{"formula": "Al0.375Ga0.625As/In0.1875Ga0.8125As0.4375P0.5625 on GaP(001)", "xc": "ML-HSE06 + SOC", "remark": "this method failed a lab check", "CBO (second layer − the first layer) [eV]": 0.05}
{"formula": "PdHgCs₂F₆", "sg": "Fm3̄m", "xc": "ML-DFT-r2SCAN", "estimated VBM–CBM gap [eV]": 1.13}
{"formula": "WLaN₃", "sg": "C2/c", "case": "missing N atom", "xc": "ML-DD-RSH-CAM", "remark": "further charges may be stable", "(1+/0) CTL above the VBM [eV]": 2.95}
{"formula": "amorphous Si₀.₄₂Sc₀.₃₁Y₀.₂₇O₀.₈₅₅N₀.₅₇", "xc": "an ML model of a learned potential", "mass density [g/cc]": 3.88}